Estimates, from a fitted model

Columns: ML-estimated elastic stiffness constant C44 [GPa]; ML-estimated Young modulus [GPa]
Fe₂.₉₂₅Ca₀.₀₈₁Mg₀.₀₆₉Al₁.₉Si₂.₇Ge₀.₃O₁₂ is 92 233
Ti2Ga2O7 is 67 180
Pd₁.₈₈₇₂Ni₀.₈₀₈₈Co₀.₄₄₈Ge₀.₈₅₆ is 78 164
Ce4S is 32.4 65
Cs2Rb2TbI7 is 4.40 13.2
cubic CsKF₂ [Fm3̄m] is 9.3 34.8
Nb₀.₅₁Zr₀.₄₉N₀.₉₁ is 154 404
Tb2Zr2O7 is 92 231
GaSm₂ is 32.8 71
Nb₀.₉₄V₀.₀₆C₀.₉₆₇ is 190 474
Sc₂MnO₄ is 85 174
Mn(WO4)2 is 38.6 112
Cu0.98Zr0.02 is 71 131
hexagonal SnRbP [P6₃mc] is 18.0 44.3
cubic Cu₀.₈₉Au₀.₁₁ [Fm3̄m] is 74 134
NbVIn [Im-3m] is 85 189
AlH6PO7 is 26.1 71
NbVP is 135 315
Ru₃TlBr₁₀ is 9.4 23.6
KCaF₃ is 20.5 70
ScNaBa is 7.0 17.4
La₁.₉₁Sr₀.₀₉CuO₄ is 65 183
PbI4 is 6.7 14.6
GaFeDy is 50 119
Fe₀.₅₇Ni₀.₄₃ is 98 159
La₂N₃ is 48.2 128
Ir₂Gd₂S₇ is 52 127
Sr₀.₉₅Ca₀.₀₅B₆ is 73 254
W₉Mo₃Cd is 119 319
Ga₆Zn₄S₁₃ is 29.5 77
PdBaCl₆ is 13.9 28.3
NiLu is 37.2 94